{"formula": "AgUF7", "sg": "Pnma", "xc": "ML-PBEsol+U", "highest LO frequency of the IR-active modes [cm^-1]": 656}
{"formula": "CaGa2S4", "sg": "Cccm", "xc": "ML-DFT (r2SCAN)", "refractive index n": 2.27}